The numbers that follow are not calculations or measurements: all are machine-learned estimates of what the specified method would give. Some random noise has been added.

For the binding energy (drop in energy from two distant neutral defects to one neutral pair) for germanium with Ba substituting for Ge sitting right next to a single C interstitial, the surrogate HSE06 value is 1.9 eV.
The predicted pair binding energy (energy of the isolated neutral defects minus that of the neutral pair) for the 1NN complex of interstitial Cl with Mo occupying one Y site in bixbyite Y2O3, using surrogate HSE06, is 2.5 eV.
When the 1NN complex of substitutional Se on the O site with interstitial vanadium in Y2O3 is treated with surrogate HSE06, the defect-pair binding energy (all species neutral, positive for attraction) is 0.21 eV.
Surrogate r2SCAN | the Ta(110)-on-LiYF4(101) (scheelite structure) interface carrying N at a dose of 1.2e15 cm^-2 (remark: not checked against measurements) | work of separation (relaxed separated slabs minus the joined interface, per unit area, with the impurity on its preferred side) | about 0.8 J/m2
Density functional theory with surrogate r2SCAN puts the interfacial segregation energy (energy at the preferred interface site, taking the semiconductor interior as zero) for one Ru atom in an interstitial position sitting between the amorphous Al2Si2O7 film and the Ge(001) surface (remark: an idealized interface; a learned potential made the glass) at -0.9 eV.
